Estimates, from a fitted model

Each compound, then its ML-estimated energy gap [eV]
Mg0.828Ba0.092Ga2O4: 4.97
SmIO: 4.35
Ca2 Cs2 F12 Hg3: 4.66
Al0.4Ga0.6As: 1.94
Li1 S6 Se2 Y1: 2.05
Bi2 Ir2 Se7: 0.53
La0.99Tb0.01Br3: 5.39
Au1 Cd1 Cs1 O2: 2.53
SrFeMo3O8: 0.85
Ca1.43Ba0.57PI: 2.39
K2ZnEr(SH)S3: 3.38
I1 O11 S1 V3 Zn2: 2.41
Tb0.02Eu0.98VO4: 3.28
monoclinic Ga1.96Sc0.04O3 (C2/m): 4.91
Bi2Se2.46Te0.54: 0.28
C2 I14 N11 P7 Zn2: 2.95
SrCaGa4O8: 4.82
K3Ti0.35Ga3Sn6.65S20: 2.52
cubic Zn2Hg2OBr0.2F5.8 (Fd-3m): 3.69
Mo0.1Os0.9O4: 2.79
Cs2Sn0.91In0.04I5.96: 1.23
S3Sc1.82Sm0.18: 1.90
B15 K1: 0.58
Cd0.11In0.89Te0.07As0.93: 0.51
MoSe1.7Te0.3: 1.45
Ni0.1675Rh0.5025S2: 0.94
Rb4FeBr6 (R-3c): 3.05
SrEr2Se4: 2.32
CsInSi2S6: 3.19
Ir0.9Pt0.1Si3As3: 1.20
Ba1 In2 S2 Se2: 2.78
As2 K4 Sb6 Si3 Zn4: 0.91